Note: every value here is a machine-learned estimate of the named method's result; none was calculated or measured. Some random noise has been added.

For the segregation energy (final minus initial energy as the dopant leaves the semiconductor interior for the best interface site) for the Ta_i defect placed at the NiGe-on-Si (111) interface (remark: an idealized interface), the surrogate r2SCAN value is about -2.56 eV.
System: a defect pair of a bismuth-on-nitrogen substitution and a bismuth-on-aluminum substitution in aluminium nitride (AlN); functional: surrogate HSE06; binding energy of the complex (positive if bound) for neutral pair from neutral constituents: about 0.6 eV.
Within surrogate r2SCAN, the interface segregation energy for substitutional In in the interfacial region of CaSi/Si (110) (remark: an idealized interface) comes to about -0.4 eV.
If you need the relaxed work of separation (impurity left on the energetically preferred surface) for BaO-terminated BaTiO3 (001) coated with Pd (001), with S at a dose of 3.8e14 cm^-2 at the boundary (remark: this method failed a lab check: a work of adhesion's change between two substrates), surrogate r²SCAN+rVV10 gives 0.6 J/m^2.
If you need the interfacial segregation energy (energy at the preferred interface site, taking the semiconductor interior as zero) for a single S atom replacing Si placed at the Pt2Si-on-SiGe (100) interface (remark: an idealized interface), surrogate r2SCAN gives -0.8 eV.
Checked the surrogate HSE06 binding energy of the complex (> 0 is attractive) for neutral pair from neutral constituents for a vacancy of C next to Nb on Si's site in 3C-SiC (F-43m) and got about 1.9 eV.
For Nb (110) in contact with Ta2C (0001) across an interface containing Si at a coverage of 1/4 ML (remark: this method has passed no lab check, and failed one on pairs that react), surrogate r²SCAN+rVV10 gives the interfacial work of separation as 4.2 J/m^2.
Entry for a single Cl interstitial at the C49-TiSi2 (C49)/Ge (100) interface (remark: an idealized interface): surrogate r2SCAN segregation energy (minimum dopant energy over interface sites minus its energy within the semiconductor) = about -3.84 eV.
At the surrogate r2SCAN level, the best-site segregation energy (interface minus semiconductor interior) for As occupying one Si site located at the Si (111)/Cd boundary (remark: an idealized interface) is about -0.60 eV.
With the surrogate r2SCAN functional, the segregation energy per dopant atom for a single Se atom replacing Si at the boundary between Si (100) and a film of Pt2Ge (remark: an idealized interface) works out to -2.1 eV.
Within the surrogate HSE06 approximation, the pair binding energy (positive if bound) for neutral pair from neutral constituents for a Sb–Te defect pair (Sb_{O}–Te_{O}) in cubic In2O3 takes the value about 0.64 eV.
The surrogate HSE06 functional places the binding energy (neutral pair relative to its separate neutral parts, positive if bound) for the Te-on-Se substitution in the first coordination shell of an extra Al atom on the monolayer in ML WSe2 at 0.76 eV.
System: the Zr_i defect at the a-La2O3/Ge (100) interface (remark: an idealized interface; a learned potential made the glass); functional: surrogate r2SCAN; dopant segregation energy: -5.5 eV.
Applied to Sn occupying one Ge site at the interface between a-Ti0.8Zr0.2O2 and Ge (100) (remark: an idealized interface; a learned potential made the glass), surrogate r2SCAN gives the interfacial dopant segregation energy as about -0.26 eV.
For the work of separation for Ag (111) deposited over 0.73 ML of H on LaAlO3 (10-14) (remark: not checked against measurements), the surrogate r2SCAN value is about 0.3 J/m^2.
For the segregation energy per atom (most stable interface position minus a position inside the semiconductor) for C at a site normally held by Si at the buried interface of HfN-covered Si (100) (remark: an idealized interface), the surrogate r2SCAN value is about -0.6 eV.
Result for a single Nb interstitial at the junction of V3Ge and Si (110) (remark: an idealized interface), surrogate r2SCAN level, segregation energy (best interface site versus semiconductor bulk, negative values favour pile-up): about -2.5 eV.
